Rough figures, taken from calculations and perturbed at random

compound & symmetry & system & method & remark & result \\
\hline
HfZrO4 & Pc & first-neighbour pair formed by Y substituting for Zr and Ti on the Hf sublattice, an ordered alloy & approximate HSE06 & the host may rearrange around Ti_Hf–Y_Zr(+1) & fixed-charge binding energy for Ti_Hf(+1) + Y_Zr(0) → Ti_Hf–Y_Zr(+1) 0.17 eV \\
4H-SiC & - & complex of a single Mg atom replacing Si and Sc at a site normally held by Si at nearest-neighbour separation & approximate HSE06 & - & pair binding energy for a Fermi level at mid-gap -0.67 eV \\
diamond cubic Si & Fd-3m & Bi on Si's site next to interstitial F & approximate HSE06 & - & binding energy at E_F = mid-gap 0.08 eV \\
zinc-blende InP & - & 1NN complex of the S_P substitutional defect with Cd on the In sublattice & approximate HSE06 & - & binding energy (positive if they attract) (Cd_In(-1) + S_P(+1) → Cd_In–S_P(0)) 1.28 eV \\
beta-Ga2O3 & C2/m & Zn on the Ga sublattice in the first coordination shell of Ti at a site normally held by Ga & approximate HSE06 & - & charge-neutral pair binding energy 3.32 eV \\